# Output of a DFT surrogate for possibly hypothetical materials (not calculations)

crystal, method, unrelaxed interfacial cleavage energy [J m⁻²]
gallium(II) sulfide monolayer contacted by lead(100), ML-r²SCAN+rVV10, 0.25
h-BN monolayer contacted by cadmium(0001), ML-r²SCAN+rVV10, 0.32
monolayer TiS3 on Cu(110), ML-r²SCAN+rVV10, 1.51
tin diselenide monolayer contacted by iridium oxide (110), ML-r²SCAN+rVV10, 0.70
monolayer BiOBr on Au(111), ML-r²SCAN+rVV10, 0.39
h-BN monolayer contacted by Pt3Sn(111), ML-r²SCAN+rVV10, 0.42
gallium(II) sulfide monolayer contacted by silver(110), ML-r²SCAN+rVV10, 0.50
bismuth telluride monolayer contacted by Td-MoTe2, ML-r²SCAN+rVV10, 0.25